Estimates, from a fitted model

For each compound: ML-estimated fundamental gap [electron volts]; ML-estimated Debye temperature [kelvin]; ML-estimated highest phonon frequency [cm^-1]
tetragonal CdSi$_{0.9}$Ge$_{0.1}$P$_{2}$ [I-42d, No. 122] is 2.20 358 495
orthorhombic SrPNO$_{2}$ [Pnma, No. 62] is 5.84 453 1244
RbCs2BiCl6 is 3.34 143 264
Ba$_{3}$Zr$_{1.8}$Sn$_{0.2}$S$_{7}$ is 1.48 277 399
Li$_{2}$Pd$_{3}$S$_{4}$ is 1.17 275 426
rhombohedral TlCeSe$_{2}$ [R-3m, No. 166] is 1.59 172 166
Cs$_{2}$SnBr$_{2.63}$Cl$_{3.37}$ is 3.70 122 292
SrLa$_{2}$SnO$_{5}$ is 3.21 321 605
Cd$_{0.5}$Hg$_{1.5}$GeSe$_{4}$ is 1.44 172 284
Si$_{0.4}$Ge$_{0.6}$C is 2.64 827 884
Ba$_{2}$MnGe$_{2}$Te$_{6}$O is 1.18 160 482
CsLuSe$_{2}$ is 3.13 198 182
Sc0.99Eu0.01PO4 [I41/amd] is 7.09 710 1100
Li10Tb3EuSb7 is 0.60 278 335
Gd$_{3}$Sc$_{3}$Ga$_{10}$P$_{6}$Se$_{15}$ is 1.47 255 365
Cs2SrNd4Cd2Se10 is 2.26 184 212
hexagonal CaAgN [P-62m, No. 189] is 1.02 340 506
Sr5Cr5ClO13 is 1.87 437 735
CrSCl is 1.62 296 393
SrEr3AlS7 is 2.92 296 442
Cu$_{1.8}$S$_{0.4}$Se$_{0.6}$ is 1.49 225 301
KNdSnS4 is 2.54 207 364
MgGe$_{0.99}$Sn$_{0.01}$N$_{2}$ is 4.09 669 806
Cd$_{0.03}$Ca$_{0.97}$Se is 4.07 317 192